Neural-network predictions

K<sub>3</sub>Bi<sub>2</sub>NpSe<sub>6</sub> (space group C2/m) was studied in ML-r²SCAN+rVV10, where its estimated E<sub>gap</sub> equals 1.29 eV.

Within ML-r2SCAN, CsTe<sub>6</sub>As<sub>5</sub> (space group C2/m) (temperature: 300) is found to have a direction-averaged phonon thermal conductivity of the isotopically pure crystal at 300 K from the Boltzmann transport equation with r2SCAN of 0.41 W/m·K.